Estimated by a model fitted to DFT

Within ML-estimated HSE06, a nearest-neighbor pair of Si substituting for Zr and Fe replacing a Zr atom in HfZrO4 [Pc] (an ordered alloy) (remark: shallow levels aren't counted) is found to have a ε(+1/0) referenced to the valence band edge of 0.99 eV. C substituting for O adjacent to one K atom in an interstitial position in monoclinic HfO2 was studied in ML-HSE06 (remark: shallow levels aren't counted), where its transition level for +7/+5 relative to the VBM equals 1.79 eV. The nearest-neighbour pair of S at a site normally held by N and the N interstitial in orthorhombic Si2N2O was studied in ML-predicted HSE06 (remark: shallow levels aren't counted), where its thermodynamic +1/0 level above the valence band equals 1.14 eV. The 1NN complex of Sn on the B sublattice with the N-on-B substitution in hexagonal BN was studied in surrogate HSE06 (remark: shallow levels aren't counted), where its transition level above valence band (0/-1) equals 3.48 eV. Within estimated HSE06, the 1NN complex of a single Li atom replacing W with Cl occupying one Se site in 2H-WSe2 (remark: shallow levels aren't counted) is found to have a -1/-2 ionization level above the VBM of 0.79 eV. One Si atom in place of a host Al atom immediately neighbouring interstitial Co in wurtzite AlN was studied in estimated HSE06 (remark: shallow levels aren't counted), where its ε(+3/+2) referenced to the valence band edge equals 1 eV. Selenium on the carbon site beside a beryllium atom occupying a silicon site in 4H-SiC [P63mc] was studied in surrogate HSE06 (remark: shallow levels aren't counted), where its +1/0 level, VBM-referenced equals 0.05 eV. The nearest-neighbour configuration of the Ni_i defect and As at a site normally held by N in wurtzite GaN was studied in estimated HSE06 (remark: shallow levels aren't counted), where its +1/0 level, VBM-referenced equals 1.89 eV. Within surrogate HSE06, one H atom in an interstitial position as a nearest neighbour of Ga on the O sublattice in B4 ZnO (remark: shallow levels aren't counted) is found to have a +2/0 thermodynamic level (from VBM) of 1.18 eV. A complex of C replacing a Mg atom and interstitial Co in rock-salt MgO was studied in surrogate HSE06 (remark: shallow levels aren't counted), where its E(+4/+3) − E_VBM equals 2.02 eV. Within ML-predicted HSE06, Sn on Ti's site next to interstitial N in rutile TiO2 [P42/mnm] (remark: shallow levels aren't counted) is found to have a +4/+3 level, VBM-referenced of 0.4 eV. Zr on the Si sublattice and a single Te atom replacing N on neighbouring sites in beta-Si3N4 [P63/m] was studied in estimated HSE06 (remark: shallow levels aren't counted), where its thermodynamic charge transition level (-2/-3) from the valence band equals 5.64 eV.